Calculated results with some random noise added

1. beta-Ga2O3 (space group C2/m), vacancy of Ga next to a vacancy of O: approximate HSE06 (remark: a lower state of v_Ga–v_O(+2) may be missing; v_Ga–v_O can rearrange into a lower defect; v_Ga can rearrange into a lower defect) complex binding energy (isolated defects minus complex) for v_Ga^0 + v_O^2+ ⇌ (v_Ga-v_O)^2+ 2.14 eV
2. diamond cubic Si (space group Fd-3m, #227), vacancy-N pair (v_Si–N_Si): approximate HSE06 charge-state transition level (+/0) referenced to the VBM 0.15 eV
3. baddeleyite-type HfO2, Y-F pair (Y_Hf–F_O): approximate HSE06 complex binding energy (isolated defects minus complex) for Fermi level at the conduction band minimum 0.07 eV
4. monoclinic ZrO2 (space group P21/c), Ca on Zr's site next to Ti on Zr's site: approximate HSE06 complex binding energy (isolated defects minus complex) for Ca_Zr^2- + Ti_Zr^0 ⇌ (Ca_Zr-Ti_Zr)^2- 0.43 eV